# Approximate values from a learned model for possibly hypothetical materials (not first-principles results)

Calculations on trigonal ZrS$_{2}$(0001) on layered LiNbO$_{2}$(0001) with ML-r2SCAN+rVV10 with HSE06 band edges yield a CBM of the film relative to the substrate of -1.9 eV.
Calculations on cubic Li$_{2}$AgSb(110) on cubic Ge(110), fit 2 with ML-r2SCAN+rVV10 with HSE06 band edges yield a CBM of the film relative to the substrate of 0.3 eV.
With ML-r2SCAN+rVV10 with HSE06 band edges, we obtain for P-4m2 Ga2AsP(100) [zincblende (110)] on R-3m NaHoS2(10-11) (remark: 4f levels left out) a CBM of the film relative to the substrate of 0.1 eV.
Calculations on cubic RbHgF$_{3}$(100) on tetragonal SrMoO$_{4}$(001) with ML-r2SCAN+rVV10 with HSE06 band edges yield a CBM of the film relative to the substrate of -2.2 eV.
With ML-r2SCAN+rVV10 with HSE06 band edges, we obtain for trigonal HfS$_{2}$(0001) on loellingite FeAs$_{2}$(010) a CBM of the film relative to the substrate of -0.1 eV.
Calculations on Pnma Sb2Se3(100) on Pmc21 AlGaN2(010) [wurtzite (10-10)] with ML-r2SCAN+rVV10 with HSE06 band edges yield a CBM of the film relative to the substrate of -1.8 eV.
With ML-r2SCAN+rVV10 with HSE06 band edges, we obtain for α-NdB$_{3}$O$_{6}$(10$\bar{1}$) on hexagonal CuI(11$\bar{2}$0) (remark: 4f levels left out) a CBM of the film relative to the substrate of 1.8 eV.
With ML-r2SCAN+rVV10 with HSE06 band edges, we obtain for tetragonal BaWO$_{4}$(001) on orthorhombic Sc$_{2}$S$_{3}$(001) a CBM of the film relative to the substrate of 1.4 eV.
Calculations on orthorhombic LaYO$_{3}$(100) on tetragonal Bi$_{2}$O$_{2}$Se(103) with ML-r2SCAN+rVV10 with HSE06 band edges yield a CBM of the film relative to the substrate of 3.8 eV.
With ML-r2SCAN+rVV10 with HSE06 band edges, we obtain for cubic LiCl(100) on rhombohedral NiCl$_{2}$(0001) a CBM of the film relative to the substrate of 3.9 eV.
With ML-r2SCAN+rVV10 with HSE06 band edges, we obtain for Pmn21 Ag3AsS4(010) on P63mc AlN(10-10) a CBM of the film relative to the substrate of -2.8 eV.
With ML-r2SCAN+rVV10 with HSE06 band edges, we obtain for cubic MgAl$_{2}$O$_{4}$(110) on α-Cr$_{2}$O$_{3}$(01$\bar{1}$2) a CBM of the film relative to the substrate of 1.5 eV.